Surrogate-model predictions

## polar orthorhombic HfO2, F_O-P_O complex
surrogate HSE06 results
defect-pair binding energy for F_O(+1) + P_O(-1) → F_O–P_O(0): 0.4 eV

## sapphire (Al2O3), niobium substituting for aluminum beside bromine at an oxygen site
ML-estimated HSE06 results
remark: shallow levels aren't counted
+2/+1 thermodynamic level (from VBM): 4.36 eV

## zinc-blende InP (F-43m), As on In's site next to Hf on In's site
estimated HSE06 results
reaction energy gain for As_In(0) + Hf_In(+1) → As_In–Hf_In(+1): 0.23 eV

## 3C-SiC, interstitial Be atom and the Ga-on-C substitution on neighbouring sites
ML-estimated HSE06 results
binding energy evaluated at the conduction band's bottom: 1.55 eV

## diamond, Zn on the C sublattice as a nearest neighbour of one Bi atom in place of a host C atom
ML-estimated HSE06 results
binding energy of the 0 complex: 3.32 eV

## β-Ga2O3, first-neighbour pair formed by a single Sn atom replacing Ga and a single N interstitial
ML-estimated HSE06 results
binding energy (attraction positive) for Sn_Ga(+1) + N_i(+1) → Sn_Ga–N_i(+2): -0.51 eV

## diamond cubic Si (Fd-3m), S on Si's site next to interstitial F
ML-predicted HSE06 results
binding energy (positive if they attract) (Fermi level at mid-gap): 1.53 eV

## wurtzite AlN (P63mc), 1NN complex of Na occupying one Al site with a single Y atom replacing Al
ML-predicted HSE06 results
association energy for Na_Al(+1) + Y_Al(+1) → Na_Al–Y_Al(+2): 0.17 eV